Approximate values: calculated results with some random noise added.

For Sc_Ga at the InAs/GaSb(001) interface (1.33 x 10^14 cm^-2), the change in the band discontinuities ΔE$_{v}$ and ΔE$_{c}$ (InAs minus GaSb) expected from approximate HSE is about 0.0 eV.
What does approximate HSE give for the E$_{c}$ − ε(3+/+) of F on O's site next to a vacancy of O in rutile TiO2 (P42/mnm) (remark: sensitive to the host's soft mode; F_O–v_O(+3) may not be converged)? about -0.28 eV.
For the energy change on moving the impurity from the main interface site to the Si site in the second atomic layer of Si$_{0.5}$Ge$_{0.5}$ for aluminum substituted for germanium or silicon at the interface of Si$_{0.5}$Ge$_{0.5}$ grown on Si(001) (1.69 x 10^14 cm^-2) (remark: the alloy is an ordered stand-in), the approximate HSE value is -0.01 eV.
The value we adopt for the approximate r2SCAN+rVV10 ideal work of separation (unrelaxed) of monolayer ZrS$_{3}$ in contact with Cd(0001) is 0.22 J m⁻².
With the approximate r²SCAN functional, the interface segregation energy with respect to a bulk-like site in Si$_{0.5}$Ge$_{0.5}$ for F as an interstitial at the interface of Si0.5Ge0.5 on Ge(001) (0.78×10¹⁴ per cm²) (remark: the alloy is an ordered stand-in) works out to about -0.07 eV.
Modelling monolayer BiOI in contact with Al(110) with approximate r2SCAN+rVV10, one finds that the ideal work of separation (unrelaxed) is 0.55 J m⁻².
Q: What is the approximate HSE migration energy barrier E$_{m}$ parallel to the (0 0 1) plane for zirconium diffusing interstitially in AlN (aluminum nitride) (q=+2)? A: about 1.74 eV.
[approximate r2SCAN+rVV10 with HSE06 band edges] The hole barrier from PtS into Sr$_{2}$PdO$_{3}$ for PtS(100) on top of Sr$_{2}$PdO$_{3}$(001) is about -0.08 eV.
According to approximate r²SCAN, the binding energy E$_{b}$ (isolated defects minus complex) for V$_\text{La}$′′′ + V$_\text{O}^{••}$ → (V$_\text{La}$–V$_\text{O}$)′ for a lanthanum–oxygen divacancy in rhombohedral perovskite lanthanum aluminum oxide equals about 1.2 eV.
The work of separation W$_{sep}$ without relaxation obtained with approximate r²SCAN for crystalline HfTaN$_{2}$ deposited on amorphous Al$_{2}$O$_{3}$, with 4.5 interfacial O atoms per nm² (remark: a learned potential made the glass) is about 4.57 J m⁻².
With the approximate r2SCAN+rVV10 with HSE06 band edges functional, the electron barrier from OsAl$_{2}$ into Zn$_{2}$SnO$_{4}$ for Zn$_{2}$SnO$_{4}$(100) [spinel (110)] on top of OsAl$_{2}$(101) works out to about -1.22 eV.
Here the binding energy E$_{b}$ (isolated defects minus complex) for V$_\text{O}^{×}$ + H$_\text{i}$′ → (V$_\text{O}$–H$_\text{i}$)′ for a vacancy of O next to interstitial H in cubic Sc2O3 (Ia-3) is given by approximate PBE0 as -0.1 eV.
Result for V$_\text{Ni}$-mediated Pt$_\text{Ni}$ diffusion in NiSi$_{2}$ (nickel disilicide) (Fm$\bar{3}$m, no. 225, fluorite-type) (remark: In r2SCAN the search met a form with two or more host atoms on other elements' sites, 3.0 eV under the path's top; The r2SCAN search in 96 sites also met a path whose top is at only about 2.9 eV), approximate r²SCAN level, migration barrier for 3D percolation: 4.14 eV.
With exchange and correlation described by approximate HSE, the binding energy E$_{b}$ (isolated defects minus complex) for neutral defects for a pair made of fluorine on the oxygen site and the zirconium vacancy in ordered Hf$_{0.5}$Zr$_{0.5}$O$_{2}$ (Pc, no. 7, ordered alloy structure) (remark: the host may rearrange around F_O–v_Zr(0); F_O–v_Zr can rearrange into a lower defect; v_Zr(0) can rearrange into a lower defect; the host may rearrange around v_Zr(0); v_Zr can rearrange into a lower defect) is about 4.77 eV.
For a pair made of chlorine on the selenium site and indium on the zinc site in ZnSe (zinc(II) selenide), the metastable E$_{c}$ − ε(2+/+) at the approximate HSE level of theory is 1.3 eV.
With the approximate r2SCAN (VASP, relaxed, k points: 4) functional, the segregation energy relative to the bulk for the Si$_{0.5}$Ge$_{0.5}$/amorphous Ti$_{0.33}$(Si,Ge)0.67 interface (sample 4) with Se in place of Si at site 1 of layer 3 (neighboring atoms: 3 Ge and 1 Si) works out to -1.03 eV.
